Estimates, from a fitted model

# ML-estimated total thermal conductivity [W/(m K)]; ML-estimated Debye temperature [kelvins]
Ca0.25Sr0.75F2 = 3.63 399
O12Ti7 = 3.26 658
Sm2Zr1.3Ti0.7O7 = 1.47 504
Tl(AgTe)2 = 4.89 115
Cu3NbS3.91Se0.09 = 3.77 289
Ba5Al2Sb6 = 0.92 190
Sc0.98Yb1.02Si2O7 = 4.88 556
KCl0.79Br0.21 = 3.66 213
Cd2Si (P4/nmm) = 14.2 264
Zn3Te4Hg2Se = 0.80 180
Rb3N = 1.26 103
BaGa4Te7 = 0.63 184
Sm0.9Ce0.1 = 6.4 153
Sc0.4Ho1.6Si2O7 = 3.62 530
Ti0.02Ru0.98S1.92 (Pa-3) = 17.6 540
AsCuSbO6 = 7.0 466